Machine-learning estimates, not calculations

zinc-blende Si₀.₅Ge₀.₅, Se-Li pair (Se_Si–Liᵢ), ordered alloy structure; ML-estimated DFT-HSE06 (remark: shallow levels aren't counted); transition level above valence band (+3/+2) 0.05 eV
GaN, Mo-Ti pair (Mo_Ga–Ti_Ga); ML-predicted DFT-HSE06 (remark: shallow levels aren't counted); transition level above valence band (+4/+3) 0.32 eV
α-quartz SiO₂, As-Fe pair (As_Si–Fe_Si); surrogate DFT-HSE06 (remark: shallow levels aren't counted); transition level above valence band (+1/0) 1.12 eV
GaAs, Li-vacancy pair (Li_Ga–Vac_As); surrogate DFT-HSE06 (remark: shallow levels aren't counted); transition level above valence band (+1/-1) 0.47 eV
β-SiC, Cl-S pair (Cl_C–S_Si); ML-estimated DFT-HSE06 (remark: shallow levels aren't counted); transition level above valence band (+2/+1) 1.62 eV
sapphire (Al₂O₃), Ta-vacancy pair (Ta_Al–Vac_O); surrogate DFT-HSE06 (remark: shallow levels aren't counted); transition level above valence band (+2/+1) 4.31 eV
tungstenite (WS₂) (P6₃/mmc), C-C pair (C_S–C_S); ML-estimated DFT-HSE06 (remark: shallow levels aren't counted); transition level above valence band (0/-1) 0.98 eV
AlN, Si-Zr pair (Si_N–Zr_Al); ML-predicted DFT-HSE06 (remark: shallow levels aren't counted); transition level above valence band (-1/-2) 5.58 eV
hexagonal BN, Sr-Zr pair (Sr_B–Zr_B); estimated DFT-HSE06 (remark: shallow levels aren't counted); transition level above valence band (+1/0) 1.7 eV
bixbyite Sc₂O₃, C-N pair (C_Sc–N_O); ML-DFT-HSE06 (remark: shallow levels aren't counted); transition level above valence band (-2/-4) 5.33 eV
ceria (CeO2) (Fm-3m), Ce vacancy next to a Ge-on-Ce substitution; ML-predicted DFT-HSE06 (remark: shallow levels aren't counted); transition level above valence band (0/-1) 1.29 eV
C (Fd3̄m), substitutional Si adjacent to substitutional vanadium; ML-predicted DFT-HSE06 (remark: shallow levels aren't counted); transition level above valence band (+1/0) 2.61 eV